Sc2HgO4 datasheet
ML-estimated θ_D (typ.): 373 kelvin
Table 1. Selected properties of Hf2NaO12P3. ML-estimated atomic volume: 13.82 Å³
entry: Ba0.81La0.19FeO2.833 | ML-estimated bulk modulus | 126 GPa
KZn0.85Mn0.15F3 has an ML-estimated Debye temperature that is 345 kelvins.
The room-temperature ML-estimated linear thermal expansion coefficient for Co2Se8Si3 is approximately 11.1 10⁻⁶ K⁻¹.
Re: ML-estimated bandgap of MgO6W2 [#136]
It's 1.32 eV.
Recall that the ML-estimated band gap E_g of Hg4GeSe6 is 0.58 eV.
Students should remember that Fm-3m InH2 has an ML-estimated ΔH_f of 0.22 eV/atom.
Datasheet — BiSe3Sn
ML-estimated lattice thermal conductivity κ_L ........ 1.07 W/m·K
Chapter 3 focuses on BaBi2O7Tb2, with an ML-estimated shear modulus of 41.6 GPa.
Actually the ML-estimated a lattice parameter of CoLaMg3O12ReW (#166) is 3.00 ångströms.
Summary
Al9Pd3Y
ML-estimated formation enthalpy: -0.60 eV/atom
In MnSi2 the ML-estimated bulk modulus is 170 gigapascals at room temperature.
So the ML-estimated band gap energy of SnSrTe3 is 0.87 eV.
The ML-estimated Young's modulus E of Zr0.2Nb0.8C is 457 GPa.
This thesis concerns BrGd6Hf2N3O8, which has an ML-estimated atomic volume Ω of 14.58 Å³.